Neither calculated nor measured, every value below is a machine-learned model's estimate of what the named method would find. Some random noise has been added.

Within ML-estimated HSE, the pairing energy for neutral defects (energy cost of separating the pair) for Ba on Ge's site next to interstitial C in zinc-blende SiGe (F-43m, an ordered alloy) comes to 2.0 eV.
Going by ML-estimated HSE, the pair binding energy (neutral pair from neutral constituents, isolated defects minus complex) for the W_Si–Ni_Si center in 4H-SiC should be 1.02 eV.
Going by ML-estimated HSE, the binding energy (positive if they attract) (between neutral defects) for an O monovacancy next to substitutional Nb on the Hf site in o-HfO2 (Pca21) should be 0.21 eV.
If ML-estimated r²SCAN is used for a film of Ga(010) on CaTiO3(001) with 9.7e14 P atoms per square centimetre at the interface (remark: not checked against measurements), the resulting relaxed work of adhesion is about 0.22 J/m2.
In the case of a film of Ag(111) on IrO2(110) with P at an areal density of 2.1 nm^-2 at the interface (remark: this method has passed no lab check, and failed one on pairs that react), the relaxed separation energy per unit area from ML-estimated r2SCAN+rVV10 is 1.19 J/m2.
For a system consisting of substitutional In on the Ge site at the plane of contact between Sn and Ge(100) (remark: an idealized interface), the ML-estimated r²SCAN segregation energy (dopant energy at the best interface site minus that inside the semiconductor) is about -0.21 eV.
Using ML-estimated r²SCAN, we find that the segregation energy (final minus initial energy as the dopant leaves the semiconductor interior for the best interface site) for P occupying one Si site sitting between the a-Y2Zr2O7 film and the Si3Ge(001) surface (remark: an idealized interface; a learned potential made the glass) is about -0.7 eV.
ML-estimated HSE binding energy (positive = bound) for neutral defects for a nitrogen atom occupying an oxygen lattice site next to a selenium atom occupying an oxygen lattice site in ceria (CeO2): 0.09 eV.
Modelling C on a host lattice site at an interface site in the BaGe6 (relaxed from COD 4341768)/Si(110) stack (remark: an idealized interface) with ML-estimated r²SCAN, one finds that the segregation energy (final minus initial energy as the dopant leaves the semiconductor interior for the best interface site) is about -0.69 eV.
Going by ML-estimated HSE, the binding energy (positive if they attract) (between neutral defects) for Sb replacing Ge complexed with a W interstitial in zinc-blende SiGe (ordered mixed crystal) should be -0.1 eV.
The impurity-modified work of separation obtained with ML-estimated r²SCAN for the Sb(0001)/PdCoO2(01-12) boundary decorated with O at 4.1 atoms per nm² (remark: not checked against measurements) is about 0.8 J/m2.
The ML-estimated HSE result for the neutral-interstitial binding energy of the complex formed when an extra Al atom between lattice sites joins a monovacancy with one Sb substituted in its first shell in diamond cubic silicon (Fd$\bar{3}$m, No. 227) is about 5.6 eV.
At the ML-estimated r2SCAN+rVV10 level, the film-substrate work of separation (including relaxation, with the impurity remaining on the surface where it is more stable) for a layer of Ag(001) on a substrate of SrO(001) with 7.6 atoms/nm² of Cl sandwiched between them (remark: this method failed a lab check: a work of adhesion's change between two substrates) is about 0.88 J/m2.
The ML-estimated r2SCAN+rVV10 functional places the separation energy per unit area (after relaxation, impurity kept on the side that minimizes the energy) for the CoAl(110)/Mo-terminated Mo3Si(001) interface with O at a coverage of 0.17 ML (remark: this method has passed no lab check, and failed one on pairs that react) at 2.89 J/m2.
For a system consisting of LaOCl(001) covered first with C at 5.9 atoms per nm² and then with Nb(110) (remark: not checked against measurements), the ML-estimated r²SCAN work of separation after relaxation is 0.4 J/m2.
The ML-estimated r²SCAN number for the segregation energy of one Sb atom in place of a host Si atom at the a-Ti0.6Zn0.4O1.6/SiGe(100) interface (remark: an idealized interface; a learned potential made the glass) is about -0.1 eV.
